ML-r2SCAN with HSE06 band edges predicts that Ti₂N in contact with N-terminated diamond (110) (remark: this method failed a lab check) has a Schottky barrier Φn of 2.66 eV.
ML-DFT (PBEsol) gives BaMg4Ge2 (space group Cmmm) an electrical resistivity at 300 K of 22.7 micro-ohm cm.
ML-r2SCAN+rVV10 predicts that a film of δ-NbN (100) on monoclinic BiVO₄ (11-1) (remark: this method failed a lab check) has a work of separation per unit area of 1.22 J/m².
ML-r2SCAN with HSE06 band edges predicts that TaRu on α-Ga2O3(0001) (remark: this method failed a lab check) has a Schottky barrier Φn of 0.43 eV.